# Neural-network predictions for known or invented materials (not first-principles results)

[ML-r²SCAN] Ru2CuSn [Pbcm], (001)-oriented surface: surface energy γ = 1.56 J m⁻²
[ML-r²SCAN+rVV10] amorphous Ta–La–O (27.7 at.% Ta, 1.2 at.% La and 71.1 at.% O) (remark: a learned potential made the glass): material density = 7.45 g/cc
[ML-r²SCAN+rVV10 with HSE06 band edges] Zr5Te6(10-11) [P-3m1]/Y3TaO7(110) [C2221] contact (remark: this method failed a lab check): n-SBH = 0.73 eV
[ML-r²SCAN] Pt3Co3Ge2B [P-62m]: enthalpy of formation = -0.16 eV/atom
[ML-r²SCAN with hybrid band edges] GaN with an a-Sc2Zr2O7 overlayer (remark: a learned potential made the glass; this method failed a lab check): conduction band offset (CBO, Sc2Zr2O7 minus GaN) = 1.51 eV
[ML-r²SCAN+rVV10 with HSE06 band edges] ZrSiO4(100) [I41/amd]/InSiTe3(0001) [P-31m]: VBM of ZrSiO4 relative to InSiTe3 = -3.51 eV
[ML-r²SCAN] Li3Ho2N3 [P63mc], (10-10) surface (remark: 4f levels left out): IP = 2.73 eV
[ML-r²SCAN with HSE06 band edges] Sc5Si3 on a ZnO(0001) substrate (remark: this method failed a lab check): n-SBH = -0.51 eV